Surrogate-model predictions

Pnma NiSi(001) on Pnma MoO3(100) by ML-r2SCAN+rVV10 (remark: this method failed a lab check: work of separation) → work of separation 1.57 J/m²
L12 Ni3Si(100)/cubic Cu3NbSe4(100) by ML-r2SCAN+rVV10 (remark: this method failed a lab check: work of separation) → work of separation 2.03 J/m²
C15 ZrW2(100)/cubic BP(110) by ML-r2SCAN+rVV10 (remark: this method failed a lab check: work of separation) → work of separation 3.33 J/m²
tetragonal TiH2(101)/orthorhombic IrSi(010) by ML-r2SCAN+rVV10 → work of separation 3.06 J/m²